Machine-learning estimates, not calculations

theta-Al2O3, first-neighbour pair formed by Mg occupying one Al site and an extra C atom between lattice sites / ML-predicted HSE06 / fixed-charge binding energy (q = +1): 1.52 eV